Output of a DFT surrogate for known or invented materials.

With ML-DFT (r2SCAN), we obtain for intermetallic CaSc₃Pd₄ (space group No. 123) a universal anisotropic index of 0.083.

With ML-DFT (r2SCAN), we obtain for intermetallic CaNiRu₃Pt₄ (space group No. 3) a universal anisotropic index of 0.37.

Calculations on Ba₂SnAsP (space group No. 11) with ML-r2SCAN+rVV10 yield a universal anisotropic index of 2.46.

Calculations on the zinc bismuth chromium sulfide Zn₂Bi₃CrS₈ (space group No. 166) with ML-DFT (r2SCAN) yield a universal anisotropic index of 0.35.

With ML-r2SCAN+rVV10, we obtain for ordered LiIn₀.₅Ga₀.₅Po₂ (space group No. 121) a universal anisotropic index of 1.01.

Calculations on Sr2Ir4Sn3Sb (space group P3m1) with ML-DFT (r2SCAN) yield a universal anisotropic index of 0.191.

With ML-DFT (r2SCAN), we obtain for the strontium lanthanum phosphide Sr₃LaP₃ (space group No. 198) a universal anisotropic index of 0.195.

With ML-DFT (r2SCAN), we obtain for SiBW₃ (space group No. 22) a universal anisotropic index of 0.105.

With ML-DFT (r2SCAN), we obtain for intermetallic Pt₄RuSn₃ (space group No. 25) a universal anisotropic index of 1.05.

With ML-r2SCAN+U, we obtain for the strontium chromium vanadium oxide SrCrVO₅ (space group No. 15) a universal anisotropic index of 2.10.

With ML-r2SCAN+rVV10, we obtain for Sb₄PdTe₂Se (space group No. 10) a universal anisotropic index of 3.0.

Calculations on Sr8CuAg2 (space group I-4) with ML-DFT (r2SCAN) yield a universal anisotropic index of 0.51.

Calculations on intermetallic LaRePd₆ (space group No. 123) with ML-DFT (r2SCAN) yield a universal anisotropic index of 0.30.

Calculations on ZrGeTeS2 (space group Pm) with ML-DFT (r2SCAN) yield a universal anisotropic index of 3.3.

With ML-r2SCAN+rVV10, we obtain for the bismuth vanadium oxide Bi₆VO₁₂ (space group No. 148) a universal anisotropic index of 2.62.

With ML-DFT (r2SCAN), we obtain for NaVIn₆TcSe₃S₆ (space group No. 15) a universal anisotropic index of 0.47.

With ML-DFT (r2SCAN), we obtain for intermetallic ScAg₃ (space group No. 63) a universal anisotropic index of 0.85.

With ML-DFT (r2SCAN), we obtain for intermetallic Ca₂Ir₂In₃Bi (space group No. 8) a universal anisotropic index of 1.32.

Calculations on HoOs2Mn2 (space group I4/mmm) with ML-DFT (r2SCAN) yield a universal anisotropic index of 0.69.

With ML-r2SCAN+rVV10, we obtain for the silver thallium gallium telluride Ag₂TlGaTe₄ (space group No. 82) a universal anisotropic index of 0.94.

With ML-r2SCAN+rVV10, we obtain for the copper zinc antimonide Cu₂ZnSb₂ (space group No. 51) a universal anisotropic index of 0.87.

With ML-DFT (r2SCAN), we obtain for NiMg7Si2 (space group I4/mmm) a universal anisotropic index of 0.208.

Calculations on intermetallic Ni₅Ir (space group No. 65) with ML-DFT (r2SCAN) yield a universal anisotropic index of 0.84.

With ML-DFT (r2SCAN), we obtain for Ca10Nb3Ge3F (space group I-42m) a universal anisotropic index of 0.35.

Calculations on intermetallic SrMg₄Pt (space group No. 127) with ML-DFT (r2SCAN) yield a universal anisotropic index of 1.08.

Calculations on the zinc europium fluoride Zn₃Eu₅F (space group No. 156) with ML-r2SCAN+U yield a universal anisotropic index of 0.43.

With ML-DFT (r2SCAN), we obtain for SrOs2Sn2 (space group I4/mmm) a universal anisotropic index of 0.35.

With ML-r2SCAN+rVV10, we obtain for Pt₂TeSe₄ (space group No. 11) a universal anisotropic index of 4.2.

With ML-DFT (r2SCAN), we obtain for Sr₃La₃CoPd₅As₆ (space group No. 157) a universal anisotropic index of 0.206.

With ML-DFT (r2SCAN), we obtain for AgW4Li5 (space group P4/mmm) a universal anisotropic index of 1.46.

Calculations on LiCaSb (space group Imm2) with ML-DFT (r2SCAN) yield a universal anisotropic index of 0.36.

With ML-DFT (r2SCAN), we obtain for CrFe₂PN (space group No. 123) a universal anisotropic index of 0.43.